Estimates, from a fitted model

ML-estimated coefficient of thermal expansion [10⁻⁶/K]:
Sr2HgN2 is 14.5
palladium(I) chloride (PdCl) (F-43m) is 22.0
Ca1.95Sr0.05Sn is 19.4
ZnTeO4 is 7.3
Y2NiO4 is 11.3
H3Lu3O13SnTa2 is 8.2
Ca3TmGa3S9 is 10.0
Mo0.8W0.2 is 5.1